Estimates from a network trained on simulations for real and hypothetical materials (not first-principles results)

[ML-r2SCAN with HSE06 band edges] ZrCu₅ deposited on CdS(0001) (remark: this method failed a lab check): n-type Schottky barrier = -0.22 eV
[ML-r2SCAN with HSE06 band edges] ScAl₃ deposited on N-terminated diamond(110) (remark: this method failed a lab check): n-type Schottky barrier = 2.48 eV
[ML-r2SCAN with HSE06 band edges] Er₂Pt deposited on GaN(0001) (remark: this method failed a lab check; 4f levels left out): n-type Schottky barrier = 0.88 eV
[ML-r2SCAN with HSE06 band edges] OsO2 on ZnTe(001) (remark: this method failed a lab check): n-type Schottky barrier = 1.66 eV
[ML-r2SCAN with HSE06 band edges] V₂AlC deposited on 3C-SiC(110) (remark: this method failed a lab check): n-type Schottky barrier = 0.39 eV
[ML-r2SCAN with HSE06 band edges] Er₅Ga₃ deposited on 3C-SiC(110) (remark: this method failed a lab check; 4f levels left out): n-type Schottky barrier = 0.59 eV
[ML-r2SCAN with HSE06 band edges] Hf2Ga3 on O-terminated diamond(001) (remark: this method failed a lab check): n-type Schottky barrier = 2.99 eV
[ML-r2SCAN with HSE06 band edges] Ta2Si on AlN(0001) (remark: this method failed a lab check): n-type Schottky barrier = 2.25 eV
[ML-r2SCAN with HSE06 band edges] PdPb2 on GaN(10-10) (remark: this method failed a lab check): n-type Schottky barrier = 1.29 eV
[ML-r2SCAN with HSE06 band edges] ScSi deposited on β-Ga₂O₃(2̄01) (remark: this method failed a lab check): n-type Schottky barrier = -0.26 eV
[ML-r2SCAN with HSE06 band edges] LaOs₂ deposited on CdTe(001) (remark: this method failed a lab check): n-type Schottky barrier = -0.10 eV
[ML-r2SCAN with HSE06 band edges] HfW₂ deposited on InGaAs₂(001) (remark: this method failed a lab check): n-type Schottky barrier = -0.12 eV
[ML-r2SCAN with HSE06 band edges] Ca₅Si₃ deposited on β-Ga₂O₃(100) (remark: this method failed a lab check): n-type Schottky barrier = 0.11 eV
[ML-r2SCAN with HSE06 band edges] NbB2 on CdTe(001) (remark: this method failed a lab check): n-type Schottky barrier = 0.37 eV
[ML-r2SCAN with HSE06 band edges] TiPt₈ deposited on ZnSe(001) (remark: this method failed a lab check): n-type Schottky barrier = 1.27 eV
[ML-r2SCAN with HSE06 band edges] Cr deposited on Ge(111) (remark: this method failed a lab check): n-type Schottky barrier = 0.55 eV